The numbers that follow are not calculations or measurements: all are machine-learned estimates of what the specified method would give. Some random noise has been added.

In the case of a complex of the As-on-Si substitution and substitutional Sr on the Si site at nearest-neighbour separation in silicon, the neutral-state binding energy from surrogate HSE06 is about 1.80 eV.
Using surrogate HSE06, we find that the pairwise binding energy for the W_i defect and the Al-on-Ge substitution in adjacent positions in the germanium lattice (remark: all defects neutral) is 1.7 eV.
The surrogate HSE06 result for the defect-pair binding energy of a single Cu atom replacing Ge in the first coordination shell of the Ti-on-Ge substitution in germanium (remark: all defects neutral) is 0.67 eV.
Q: What is the surrogate HSE06 defect-defect binding energy for the nearest-neighbour pair of Bi at a site normally held by Ge and a substitutional Mg atom in Ge (Fd-3m) (remark: all defects neutral)? A: 1.7 eV.
Method: surrogate HSE06; property: pairwise binding energy; structure: a complex of interstitial Ta and Sr at a site normally held by In at nearest-neighbour separation in InP (F-43m) (remark: all defects neutral); value: 1.9 eV.
The short answer is that the surrogate HSE06 pair binding strength (energy by which the neutral pair lies below its separate neutral constituents) for the nearest-neighbour pair of Cl occupying one S site and substitutional Mg on the Mo site in MoS2 (P63/mmc) is 1.8 eV.
Checked the surrogate HSE06 pair binding energy (energy of the isolated neutral defects minus that of the neutral pair) for one Pd atom in an interstitial position and Ti at an interstitial site on neighbouring sites in Si and got 0.9 eV.
For the interfacial dopant segregation energy for the Li interstitial in the interfacial region of Nb2Se3/Si(110) (remark: an idealized interface), the surrogate r2SCAN value is -1.8 eV.
Estimated segregation energy per dopant atom for an extra Co atom between lattice sites at the junction of C49-TiSi2 and Ge(001) (remark: an idealized interface) (surrogate r2SCAN): -2.57 eV.
The surrogate HSE06 result for the total binding energy (neutral cluster relative to all its separate neutral parts, positive if bound) of the SSb3V complex in silicon is 7.4 eV.
Note that the surrogate r2SCAN+rVV10 relaxed separation work for Co(0001) in contact with X2 oxyorthosilicate-type Y2SiO5(-111) across an interface containing 11.9 O atoms per square nanometre (remark: this method failed a lab check: a work of adhesion's change between two substrates) is 0.9 J/m2.
The binding energy (drop in energy from two distant neutral defects to one neutral pair) that surrogate HSE06 assigns to the nearest-neighbour pair of the Se-on-As substitution and the S-on-As substitution in In0.5Ga0.5As, with In and Ga in alternate (001) planes (the real alloy is mostly random) is about 0.4 eV.
When the nearest-neighbour pair of interstitial Al and an interstitial Li atom in Hf0.5Zr0.5O2 in hafnia's polar orthorhombic form, with Hf and Zr in alternate (001) planes is treated with surrogate HSE06, the pair dissociation energy (energy needed to split the neutral pair into isolated neutral defects) is about 0.1 eV.
The surrogate r2SCAN functional places the interfacial dopant segregation energy for an interface between LaOs2 and Si(111) containing the Ru interstitial (remark: an idealized interface) at -2.1 eV.
If surrogate r2SCAN is used for the Pt(111)/lithium metasilicate-type Li2SiO3(100) interface after the addition of C impurities at 5.0e14 cm⁻² (remark: not checked against measurements), the resulting impurity-modified work of separation is 0.3 J/m2.
For a system consisting of the H_i defect with a single Cl interstitial as its nearest neighbour in zinc-blende ZnSe, the surrogate HSE06 defect-pair binding energy (all species neutral, positive for attraction) is 3.2 eV.
